Machine-learning estimates for known or invented materials.

Task: estimate the ML-r²SCAN result for crystalline Ta3HfN4 on top of amorphous Al2O3 (remark: a learned potential made the glass; this method failed a lab check).
Answer: effective metal work function 4.72 eV

Q: What does ML-r²SCAN give for largely disordered TaTl on top of amorphous HfO2, interfacial oxygen 2 nm⁻² (remark: a learned potential made the glass; this method failed a lab check)?
A: The effective metal work function is 4.02 eV.

Task: estimate the ML-r²SCAN result for Tl3Ta on top of amorphous ZrO2 (remark: a learned potential made the glass; this method failed a lab check).
Answer: effective metal work function 3.95 eV

Task: estimate the ML-r²SCAN result for NiTc on top of amorphous ZrO2 (remark: a learned potential made the glass; this method failed a lab check).
Answer: effective metal work function 4.33 eV

Task: estimate the ML-r²SCAN result for crystalline MoNbN2 on top of amorphous Al2O3 (remark: a learned potential made the glass; this method failed a lab check).
Answer: effective metal work function 3.57 eV

Task: estimate the ML-r²SCAN result for Cr3Mo on top of amorphous HfSiO4 (remark: a learned potential made the glass; this method failed a lab check).
Answer: effective metal work function 4.16 eV

Q: What does ML-r²SCAN give for crystalline Tc3Pt on top of amorphous HfO2, interfacial oxygen 2 nm⁻² (remark: a learned potential made the glass; this method failed a lab check)?
A: The effective metal work function is 4.61 eV.

Q: What does ML-r²SCAN give for AlY on top of amorphous HfO2, interfacial oxygen 7 nm⁻² (remark: a learned potential made the glass; this method failed a lab check)?
A: The effective metal work function is 3.34 eV.

Task: estimate the ML-r²SCAN result for largely disordered Ru3Zn on top of amorphous HfO2, interfacial oxygen 2 nm⁻² (remark: a learned potential made the glass; this method failed a lab check).
Answer: effective metal work function 4.69 eV

Q: What does ML-r²SCAN give for crystalline Au3Ti on amorphous Al2O3 with 4.5 O/nm² between them (remark: a learned potential made the glass; this method failed a lab check)?
A: The effective metal work function is 5.27 eV.

Task: estimate the ML-r²SCAN result for BiTi on top of amorphous HfSiO4, interfacial oxygen 7 nm⁻² (remark: a learned potential made the glass; this method failed a lab check).
Answer: effective metal work function 4.51 eV

Task: estimate the ML-r²SCAN result for crystalline NbW on top of amorphous Al2O3, interfacial oxygen 2 nm⁻² (remark: a learned potential made the glass; this method failed a lab check).
Answer: effective metal work function 4.13 eV

Task: estimate the ML-r²SCAN result for CaCo on top of amorphous ZrO2 (remark: a learned potential made the glass; this method failed a lab check).
Answer: effective metal work function 3.53 eV

Task: estimate the ML-r²SCAN result for Tc on amorphous HfO2 with 2 O/nm² between them (remark: a learned potential made the glass; this method failed a lab check).
Answer: effective metal work function 4.31 eV

Q: What does ML-r²SCAN give for crystalline V3Zr on amorphous Al2O3 with 4.5 O/nm² between them (remark: a learned potential made the glass; this method failed a lab check)?
A: The effective metal work function is 3.55 eV.

Q: What does ML-r²SCAN give for crystalline HfNbC2 on top of amorphous Al2O3, interfacial oxygen 7 nm⁻² (remark: a learned potential made the glass; this method failed a lab check)?
A: The effective metal work function is 4.23 eV.